compound & space group & functional & electron Frohlich coupling \\
\hline
ZnTeO3 (zinc tellurite) & Pnma & ML-r2SCAN+rVV10 and r2SCAN & 3.20 \\
SrGe2O5 & C2/c & ML-r2SCAN & 1.70 \\
Sr4MgZnS5 & R3 & ML-r2SCAN & 2.21 \\
Zr3SiO8 & I-42m & ML-r2SCAN & 3.10 \\
Sc(HCO2)3 (scandium formate) & R-3c & ML-r2SCAN+rVV10 and r2SCAN & 4.7 \\
Ba2ZnPuO5 & Cmc21 & ML-r2SCAN & 9.4 \\
Na2Al2O3F2 & C2/m & ML-r2SCAN & 3.35 \\
C9H15NO3 & P21 & ML-r2SCAN+rVV10 and r2SCAN & 5.8 \\
Sc3CuSnSe7 & P63 & ML-r2SCAN+rVV10 and r2SCAN & 0.80 \\
RbSb4F13 & I-4 & ML-r2SCAN & 9.4 \\
CsHMo2O7 & P-1 & ML-r2SCAN & 9.7 \\
Li3AlSiO5 & Pna21 & ML-r2SCAN & 1.90 \\